These notes report only estimates from a machine-learned model of what the named methods would give, not calculations or measurements. Some random noise has been added.

For a system consisting of Au(111)/KCl(001) (rock salt structure) with 2.6e14 atoms/cm² of Ti between film and substrate (remark: this method failed a lab check: a work of adhesion's change between two substrates), the ML-predicted r2SCAN+rVV10 relaxed work of separation (impurity left on the energetically preferred surface) is about 0.4 J/m2.
In the ML-predicted r2SCAN description of Ir(001) on ZrSiO4(100) (zircon structure) with 2.5 O atoms per square nanometre between them (remark: not checked against measurements), the work of separation (relaxed separated slabs minus the joined interface, per unit area, with the impurity on its preferred side) is about 0.9 J/m².
The short answer is that the ML-predicted r2SCAN+rVV10 relaxed separation energy per unit area for an interface holding 7.2 atoms/nm² of Cl between Ca(111) and ScB2(10-11) (aluminium diboride structure) (remark: this method has passed no lab check, and failed one on pairs that react) is 1.2 J/m2.
Next is the S interstitial in the interfacial region of Pt3In (relaxed from COD 9009698)/Si(001) (remark: an idealized interface), where ML-predicted r2SCAN puts the segregation energy (energy change on moving the dopant from inside the semiconductor to its most stable interface site) at -2.12 eV.
ML-predicted HSE06 puts the full dissociation energy (cost of separating the cluster into a vacancy and individual dopants, all neutral) for a vacant site bordered by two In and two Mg in substitutional positions in Si (Fd-3m) at 6.48 eV.
With exchange and correlation described by ML-predicted HSE06, the binding energy (energy released when two neutral defects form a neutral pair) for Ga2O3 (C2/m) containing the Na_i defect and Si substituting for O as nearest neighbours is about 1.15 eV.
